Estimates for ideal, clean interfaces

ML-estimated r2SCAN+rVV10 predicts that Be(0001) on Mg-ended KMgF3(001) (cubic perovskite structure) (remark: this method failed a lab check: a work of adhesion's change between two substrates) has an interface separation energy of 0.4 J/m^2.